# Surrogate-model predictions for real and hypothetical materials (not calculations)

CsTlSiTe3 in C2/m, Al on Si's site
functional: ML-r²SCAN with HSE06 band edges
remark: further charges may be stable
(0/-1) acceptor level above the valence band: 0.33 eV

Dy9PS9Ti3 in #1
functional: ML-r²SCAN+rVV10
rigidity modulus: 61 GPa

Ge5Ti6 in #72
functional: ML-r2SCAN meta-GGA
electron-phonon resistivity at 300 K: 173 μΩ cm

Hf15SiO32 in P1
functional: ML-r²SCAN+rVV10
remark: without LO-TO splitting
highest phonon wavenumber at q = 0 (without LO–TO splitting): 831 1/cm

ordered Cs0.25Na0.5Li0.25H in #63
functional: ML-r2SCAN meta-GGA
CBM effective mass: 0.64 m_0

In0.875Al0.125As0.6875P0.3125/AlAs1−xSbx (x = 0.5625) heterojunction (substrate: InP(001))
functional: ML-HSE06+SOC
remark: this method failed a lab check
conduction band offset Ec(AlAs0.4375Sb0.5625) − Ec(In0.875Al0.125As0.6875P0.3125): 0.77 eV

(001)-oriented CGe3Hf4SiTi3 surface in #35
functional: ML-RPBE
RPBE-calculated hydrogen adsorption energy ΔE_H*: -0.89 eV

AgCl6ScTl2 in #148
functional: ML-r²SCAN+rVV10
estimated Eg: 3.40 eV

tetragonal Nb5Si3 (110) on a tetragonal TlInSe2 (100) substrate, coincidence cell 4
functional: ML-r²SCAN+rVV10 with HSE06 band edges
remark: this method failed a lab check
barrier height ΦBn: 0.07 eV

(0001)-oriented Ba2CuNi surface in #194
functional: ML-RPBE
RPBE-calculated nitrogen adsorption energy ΔE_N*: 0.06 eV

Co3In4La12Y in #147
functional: ML-r2SCAN meta-GGA
E_f: -0.29 eV/atom

Mn2TlFe2CO7 in P1
functional: ML-HSE06 hybrid DFT
estimated Eg: 2.52 eV

Li in Rh at 550 K
functional: ML-r2SCAN meta-GGA
grain boundary segregation free energy: -0.28 eV

Li4O30S8SiSr2 in #1
functional: ML-r²SCAN and HSE06
static relative permittivity: 6.13

CoAl(110) on ZnWO4(010) (wolframite structure)
functional: ML-r²SCAN+rVV10
remark: this method failed a lab check
interfacial cleavage energy: 1.04 J m⁻²

NSbSr3 in #194
functional: ML-GW (G₀W₀@r²SCAN)
estimated Eg: 1.78 eV